Machine-learning estimates, not calculations

ML-predicted r²SCAN+rVV10 gives tetragonal TiGa3(112) on a rhombohedral SrCeN2(10-14) substrate (remark: this method failed a lab check: work of separation) a W_sep of 1.86 J/m2.
ML-predicted r²SCAN+rVV10 gives hexagonal Co(0001) on a C49 HfGe2(010) substrate a W_sep of 3.64 J/m2.